Ti1.8Cr1.2 has an ML-estimated Young's modulus of 220 gigapascals.

TeTi2 has an ML-estimated Young's modulus of 120 gigapascals.